This document contains no calculations or measurements, only machine-learned estimates of what each named method would give. Some random noise has been added.

With exchange and correlation described by ML-HSE06, the binding energy (separated minus paired, all defects neutral) for Cu2O (Pn-3m) containing the V_O defect and a single P atom replacing Cu as nearest neighbours is 1.85 eV.
Estimated complex binding energy (sum of the two neutral formation energies minus that of the neutral pair) for the Ti_i defect paired with a substitutional Na atom at nearest-neighbour distance in C (ML-HSE06): 8.8 eV.
ML-HSE06 binding energy (neutral pair relative to its separate neutral parts, positive if bound) for a single B adatom taken up by an empty Mo lattice site in monolayer MoSe2: 3.7 eV.
If you need the total binding energy (neutral cluster relative to all its separate neutral parts, positive if bound) for a single Be4V defect in silicon, ML-HSE06 gives 5.64 eV.
Method: ML-HSE06; property: binding energy (neutral pair relative to its separate neutral parts, positive if bound); structure: the Pt adatom directly beside the Mg-on-W substitution in monolayer WSe2; value: 2.2 eV.
The short answer is that the ML-HSE06 overall cluster binding energy (all species neutral, positive when more stable than the fully separated parts) for the vacancy-centred S3InV cluster in silicon is 9.73 eV.
The segregation energy per atom (most stable interface position minus a position inside the semiconductor) obtained with ML-r2SCAN for substitutional In at the interface of Si(111) with an overlayer of NbGe2 (remark: an idealized interface) is -1.3 eV.
With ML-HSE06, the binding energy (drop in energy from two distant neutral defects to one neutral pair) for the nearest-neighbour configuration of substitutional Na on the Mo site and a single Pd interstitial in bulk 2H-MoS2 is about 1.61 eV.
For a single Ag interstitial placed at the amorphous Al2O3-on-Si(001) interface (remark: an idealized interface; a learned potential made the glass), we find the ML-r2SCAN interfacial dopant segregation energy to be about -1.2 eV.
Question: For the RuAl(110)/rhombohedral oxyfluoride-type YOF(0001) interface with 8.1e14 F atoms per square centimetre (remark: this method failed a lab check: a work of adhesion's change between two substrates), what is the interfacial work of separation in ML-r2SCAN+rVV10? Answer: 0.2 J/m².
